Crystal  Symmetry  Theory  Result
IrMo2Cu8  C2/m  ML-r2SCAN meta-GGA  imaginary part of the interband dielectric function at 5 eV 7.76
Sr2CuN  Cmcm  ML-r2SCAN meta-GGA  site magnetic moment (max.) 0.106 μ_B